{"compound": "Y3Si3N5O3", "space_group": "P-1", "method": "ML-r2SCAN with spin–orbit coupling", "conduction spin splitting [meV]": 0.0}
{"compound": "BiZnIO6", "space_group": "P312", "method": "ML-r2SCAN with spin–orbit coupling", "conduction spin splitting [meV]": 86.5}